Estimated by a model fitted to DFT

| formula | symmetry | case | method | result |
|---|---|---|---|---|
| 2H-AlN | - | substitutional Sn on the Al site adjacent to a single Al vacancy | estimated HSE06 | equilibrium binding energy at the conduction band's bottom -0.3 eV |
| monoclinic HfO2 | - | substitutional Sn on the Hf site as a nearest neighbour of Cu at a site normally held by Hf | surrogate HSE06 | fixed-charge binding energy (q = 0) 0.22 eV |
| zinc-blende InP | - | arsenic on the indium site paired with carbon substituting for indium | ML-predicted HSE06 | binding energy evaluated at mid-gap 0.42 eV |
| wurtzite GaN | P63mc | substitutional In on the Ga site adjacent to Na substituting for Ga | ML-HSE06 | complex binding energy, In_Ga(0) + Na_Ga(-1) → In_Ga–Na_Ga(-1) 0.01 eV |
| α-quartz SiO2 | - | substitutional aluminum on the silicon sublattice paired with copper substituting for silicon | estimated HSE06 | binding energy when E_F lies at the valence band's top 0.76 eV |
| 3C-SiC | F-43m | Bi replacing a Si atom next to a Cl atom occupying a C site | estimated HSE06 | neutral-state association energy 0.63 eV |
| bixbyite In2O3 | - | Sc_In-Cu_i pair | ML-estimated HSE06 | binding energy (positive if they attract) (between neutral defects) 0.28 eV |
| diamond-cubic Ge | Fd-3m | Zn on the Ge sublattice in the first coordination shell of one N atom in place of a host Ge atom | surrogate HSE06 | binding energy evaluated at mid-gap 1.34 eV |
| α-Al2O3 | - | Fe_Al substitution beside iron substituting for aluminum | surrogate HSE06 | binding energy (positive if they attract) (Fermi level at the conduction band's bottom) -0.81 eV |
| diamond cubic silicon | Fd-3m, no. 227 | complex formed by the vanadium interstitial and substitutional selenium | ML-estimated HSE06 | association energy for n-type limit, E_F = E_c (positive means attraction) 1.23 eV |
| Hf0.5Zr0.5O2 in hafnia's polar orthorhombic form, with Hf and Zr in alternate (001) planes | - | Ga_Hf substitutional defect immediately neighbouring La at a site normally held by Zr | estimated HSE06 | neutral binding energy 1.2 eV |
| InGaZnO4 | P2/m | Zr_Ga-V_Ga complex, an ordered alloy | ML-estimated HSE06 | binding energy (positive if they attract) (Zr_Ga(+1) + v_Ga(0) → Zr_Ga–v_Ga(+1)) 0.63 eV |
| bulk 2H-MoS2 | - | Na_Mo substitutional defect and Mn at a site normally held by Mo side by side | surrogate HSE06 | neutral complex dissociation energy 1.3 eV |
| β-Si3N4 | - | O on N's site next to interstitial Mn | surrogate HSE06 | binding energy (positive if they attract) (O_N(+1) + Mn_i(0) → O_N–Mn_i(+1)) 0.54 eV |
| Si2N2O | Cmc21 | Sb at a site normally held by Si and H at an interstitial site side by side | ML-predicted HSE06 | neutral binding energy 3.79 eV |
| zinc-blende GaAs | - | In substituting for Ga and Mn at a site normally held by Ga on neighbouring sites | ML-HSE06 | binding energy of the neutral pair 0.07 eV |
| C | Fd-3m | Al_C-Cu_i complex | ML-predicted HSE06 | charge-conserving binding energy for Al_C(0) + Cu_i(+1) → Al_C–Cu_i(+1) 1.22 eV |
| m-ZrO2 | - | Sr_Zr substitution next to interstitial Mn | ML-estimated HSE06 | complex binding energy, Sr_Zr(-2) + Mn_i(-1) → Sr_Zr–Mn_i(-3) -0.08 eV |
| β-Ga2O3 | - | F on O's site next to interstitial Li | surrogate HSE06 | reaction energy gain for F_O(+1) + Li_i(+1) → F_O–Li_i(+2) -0.39 eV |
| tungstenite (WS2) | P63/mmc | phosphorus at a tungsten site next to a nickel interstitial | ML-HSE06 | complex binding energy with E_F at the valence band's top 0.66 eV |
| Cu2O | Pn-3m | first-neighbour pair formed by the Cu monovacancy and K substituting for Cu | estimated HSE06 | binding energy of the neutral pair 0.84 eV |